WC/BAs(001) Schottky contact by ML-r²SCAN -> interfacial energy 2.70 J/m²
NbRh$_3$/α-Ga$_2$O$_3$(0001) Schottky contact by ML-r²SCAN -> interfacial energy 1.64 J/m²